Output of a DFT surrogate (not simulated directly).

[ML-r2SCAN meta-GGA] orthorhombic FeCo₂BeSi₂ (Cmmm): shear modulus = 147 GPa